| Formula | Symmetry | Case | Method | Remark | Result |
|---|---|---|---|---|---|
| As<sub>2</sub>BNa<sub>3</sub> | P-1 | - | ML-r2SCAN+rVV10 | - | ΔH<sub>f</sub> -0.43 eV/atom |
| amorphous HfO<sub>2</sub> with a Co<sub>3</sub>Y metal gate | - | - | ML-r²SCAN | a learned potential made the glass | W<sub>sep</sub> (unrelaxed) 3.07 J/m^2 |
| trirutile-type Al<sub>2</sub>O<sub>6</sub>Te | - | (101) surface plane | ML-r²SCAN | - | surface energy γ 1.51 J/m^2 |
| ordered Ga<sub>0.75</sub>In<sub>0.25</sub> | Fm-3m | - | ML-r²SCAN | - | direction-averaged coefficient of linear thermal expansion (CLTE) at 300 K 27.5 ×10⁻⁶ K⁻¹ |
| Ir<sub>3</sub>O<sub>10</sub>Sr<sub>4</sub> | P2<sub>1</sub>/c | - | ML-r²SCAN | - | shear modulus of elasticity 52 GPa |
| K<sub>3</sub>O<sub>6</sub>Sr<sub>2</sub>U | C2/m | - | ML-r2SCAN+U | - | B<sub>0</sub> 67 GPa |
| Cu(001) bonded to bixbyite-type In<sub>2</sub>O<sub>3</sub>(110) | - | - | ML-r2SCAN+rVV10 with HSE06 band edges | - | Φ<sub>Bn</sub> -0.06 eV |
| Au<sub>3</sub>Cu<sub>6</sub>Ge | P2<sub>1</sub>/m | (100) surface plane | ML-r²SCAN | - | electron work function 4.69 eV |
| a-Co<sub>75</sub>Hf<sub>18</sub>B<sub>7</sub> | - | - | ML-r²SCAN | a learned potential made the glass | formation energy relative to the pure elements -0.05 eV/atom |
| ZrNCl monolayer in contact with NbS<sub>2</sub> | - | - | ML-r2SCAN+rVV10 | - | W<sub>ad</sub> (unrelaxed) 0.24 J/m^2 |
| AgAtMg<sub>26</sub>S<sub>26</sub> | F-43m | - | ML-HSEsol | - | ΔH<sub>f</sub> -1.51 eV/atom |
| Sr24ZrSn3O32 | Pm-3m | - | ML-r²SCAN | without LO-TO splitting | highest Γ-point phonon frequency 562 1/cm |
| InP<sub>0.5625</sub>As<sub>0.4375</sub>/Ga<sub>0.375</sub>In<sub>0.625</sub>As heterostructure, pseudomorphic on In<sub>0.25</sub>Ga<sub>0.75</sub>As(001) | - | - | ML-HSE06 + spin-orbit coupling | this method failed a lab check | barrier height for holes going from InAs<sub>0.4375</sub>P<sub>0.5625</sub> to In<sub>0.625</sub>Ga<sub>0.375</sub>As -0.19 eV |
| ErGa<sub>2</sub>/GaAs(110) Schottky contact | - | - | ML-r²SCAN | - | interfacial energy σ 0.42 J/m^2 |
| RbNa7(C2O4)4 | P1 | - | ML-r²SCAN | - | static dielectric constant 5.61 |
| ordered Mg<sub>0.75</sub>Hg<sub>0.25</sub>O | Cmmm | H<sub>i</sub> defect | ML-HSE06 | further charges may be stable | charge-state transition level (+/0) referenced to the VBM 2.13 eV |
| Sr3InP3 | Pnma | Sr and In on each other's sites, charge: 0 | ML-r²SCAN | - | site-exchange energy for two neighboring atoms 1.90 eV |
| amorphous Al<sub>2</sub>O<sub>3</sub> with a Hf<sub>3</sub>Ni metal gate | - | - | ML-r²SCAN | a learned potential made the glass; this method failed a lab check | eWF 3.67 eV |
| CrReO4 | P-1 | - | ML-r2SCAN+U, with HSE06's ε∞ | - | static dielectric constant 17.0 |
| Mn3Tl2Ir4Au2 | P4/mmm | - | ML-r²SCAN | - | ΔH<sub>f</sub> -0.15 eV/atom |
| Br<sub>12</sub>OsPb<sub>2</sub>Pd | P-1 | - | ML-r2SCAN+rVV10 | - | estimated electronic band gap 0.32 eV |
| AsSbTiZr | P6<sub>3</sub>mc | - | ML-r²SCAN | - | B<sub>0</sub> 112 GPa |
| Al<sub>0.875</sub>Ga<sub>0.125</sub>As<sub>0.1875</sub>Sb<sub>0.8125</sub>/Ga<sub>0.0625</sub>In<sub>0.9375</sub>As heterostructure, pseudomorphic on GaSb(001) | - | - | ML-HSE06 + spin-orbit coupling | this method failed a lab check | barrier height for holes going from Al<sub>0.875</sub>Ga<sub>0.125</sub>As<sub>0.1875</sub>Sb<sub>0.8125</sub> to In<sub>0.9375</sub>Ga<sub>0.0625</sub>As 0.14 eV |
| ordered Al<sub>0.75</sub>Ga<sub>0.25</sub> | Pm-3n | (111) surface plane | ML-r²SCAN | - | electron work function 4.09 eV |
| non-crystalline In<sub>2</sub>O<sub>3</sub>–SnO<sub>2</sub>–ZnO–Al<sub>2</sub>O<sub>3</sub> (26.6 mol% In<sub>2</sub>O<sub>3</sub>, 29.4 mol% SnO<sub>2</sub>, 30.8 mol% ZnO, 13.3 mol% Al<sub>2</sub>O<sub>3</sub>) | - | - | ML-r2SCAN with HSE06's shift | a learned potential made the glass; this method failed a lab check | estimated Tauc gap energy E<sub>T</sub> 2.45 eV |
| film of Pd<sub>3</sub>Sn(111) on YSb(100) | - | - | ML-r2SCAN+rVV10 | this method failed a lab check | work per unit area to separate the interface into two free surfaces 1.80 J/m^2 |
| O<sub>6</sub>RbScTi<sub>2</sub> | P2<sub>1</sub>/m | - | ML-PBE0 | - | high-frequency dielectric constant 3.48 |
| GaN–amorphous P<sub>2</sub>Ti<sub>2</sub>O<sub>9</sub> interface | - | - | ML-r2SCAN with hybrid band edges | a learned potential made the glass; this method failed a lab check | conduction-band offset ΔE<sub>c</sub> (P<sub>2</sub>Ti<sub>2</sub>O<sub>9</sub> relative to GaN) 1.51 eV |
| RbCaLuH6 | P-6 | - | ML-r²SCAN | - | ΔH<sub>f</sub> -0.53 eV/atom |
| InIrO<sub>6</sub>Zr<sub>2</sub> | P2<sub>1</sub>/c | - | ML-r²SCAN | - | shear modulus of elasticity 61 GPa |
| hexagonal GaN(11-20) with a Ta<sub>2</sub>N(11-2-1) overlayer | - | - | ML-r2SCAN+rVV10 with HSE06 band edges | this method failed a lab check | Φ<sub>Bn</sub> 0.81 eV |
| KCl(100)/cubic C(111) stack, lattice match 4 | - | - | ML-r2SCAN+rVV10 with HSE06 band edges | - | barrier height for holes going from KCl to C -0.83 eV |